# Values estimated by a neural network for real and hypothetical materials (not simulated directly)

We ran ML-DFT (LDA) on Pd4Cu3Te in Fmmm and found that its shear modulus is 40.3 GPa.
When Sc3V2Cr2As6 in C2/c is calculated with ML-DFT-PBEsol, the shear modulus is 73 GPa.
When cubic ZnRhTe in No. 216 is calculated with ML-DFT-r2SCAN, the shear modulus is 23.1 GPa.
We ran ML-DFT-r2SCAN on trigonal Ti<sub>3</sub>Nb<sub>2</sub>Al<sub>2</sub>Ga<sub>2</sub>Sn<sub>4</sub> in No. 157 and found that its shear modulus is 68 GPa.
When triclinic Ba<sub>2</sub>B<sub>10</sub>O<sub>17</sub> in No. 2 is calculated with ML-DFT-r2SCAN, the shear modulus is 34.9 GPa.
When monoclinic SrMgF<sub>4</sub> (strontium magnesium tetrafluoride) in No. 14 is calculated with ML-DFT-r2SCAN, the shear modulus is 33.6 GPa.
When tetragonal Li<sub>2</sub>CdSnTe<sub>4</sub> in No. 121 is calculated with ML-r2SCAN+rVV10, the shear modulus is 11.1 GPa.
We ran ML-DFT-r2SCAN on orthorhombic Hf<sub>7</sub>Zr<sub>12</sub>In<sub>2</sub>PdC<sub>15</sub> in No. 21 and found that its shear modulus is 118 GPa.
When BaRhAs in P-6m2 is calculated with ML-DFT-r2SCAN, the shear modulus is 26.3 GPa.
We ran ML-DFT-r2SCAN on orthorhombic Hf<sub>4</sub>Pd<sub>3</sub>Se in No. 38 and found that its shear modulus is 41.2 GPa.
When triclinic Ca<sub>4</sub>Ge<sub>6</sub>In<sub>19</sub> in No. 2 is calculated with ML-DFT-r2SCAN, the shear modulus is 13.1 GPa.
We ran ML-DFT-PBEsol on hexagonal ScVFeCu<sub>3</sub> in No. 194 and found that its shear modulus is 59 GPa.
We ran ML-r2SCAN+rVV10 on tetragonal PrCd<sub>2</sub>Te in No. 123 and found that its shear modulus is 24.8 GPa.
When BaMo2O4(PO4)2 in P21/c is calculated with ML-r2SCAN+rVV10, the shear modulus is 35.7 GPa.
When tetragonal PtRh<sub>2</sub>Ga<sub>2</sub> in No. 127 is calculated with ML-DFT-r2SCAN, the shear modulus is 64 GPa.
We ran ML-DFT-r2SCAN on rhombohedral MnRh<sub>3</sub>P<sub>8</sub> in No. 148 and found that its shear modulus is 123 GPa.
We ran ML-DFT-r2SCAN on tetragonal AuTi2N in P4/nmm, No. 129 and found that its shear modulus is 73 GPa.
We ran ML-DFT-r2SCAN on orthorhombic MgY<sub>2</sub>Zn<sub>4</sub>Si<sub>4</sub> in No. 71 and found that its shear modulus is 48.2 GPa.
When FeGa3S6 in R-3 is calculated with ML-r2SCAN+U, the shear modulus is 32.9 GPa.
When hexagonal Tc<sub>3</sub>H in No. 194 is calculated with ML-DFT-PBEsol, the shear modulus is 169 GPa.
When tetragonal Ba<sub>2</sub>CaMnC<sub>3</sub>N in No. 115 is calculated with ML-DFT-r2SCAN, the shear modulus is 28.7 GPa.
We ran ML-DFT-r2SCAN on orthorhombic ScNi<sub>4</sub>Ga in No. 65 and found that its shear modulus is 75 GPa.
When hexagonal TiBe<sub>6</sub>B<sub>6</sub>Mo<sub>5</sub> in No. 187 is calculated with ML-DFT-r2SCAN, the shear modulus is 194 GPa.
We ran ML-DFT-r2SCAN on Hf3Ni2Sn3 in P-62m and found that its shear modulus is 65 GPa.